{"formula": "orthorhombic Bi2GeO5", "sg": "Cmc21", "case": "Cl_Ge defect, growth conditions giving the lowest defect formation energy", "xc": "ML-r2SCAN with HSE06 band edges", "remark": "further charges may be stable", "E_form (E_F at midgap) [eV]": 3.23}
{"formula": "orthorhombic GaCd2CuSe4", "sg": "Pmn21", "case": "Cu_i defect, growth conditions giving the lowest defect formation energy", "xc": "ML-r2SCAN+rVV10 with HSE06 band edges", "remark": "further charges may be stable", "E_form (E_F at midgap) [eV]": 0.86}
{"formula": "monoclinic Zn2CdSe3", "sg": "Cc", "case": "Al_Zn defect", "xc": "an ML model of the study of a defect (r2SCAN+rVV10, against HSE06's band edges, with one trapped carrier's self-interaction removed)", "remark": "further charges may be stable", "ΔH_f of the defect at E_F = E_VBM + E_g/2 in its most favorable growth limit [eV]": -0.37}
{"formula": "monoclinic Sn3Ba2S8", "sg": "C2/m", "case": "V_Sn defect, growth conditions giving the lowest defect formation energy", "xc": "ML-r2SCAN with HSE06 band edges", "remark": "further charges may be stable", "E_form (E_F at midgap) [eV]": 1.95}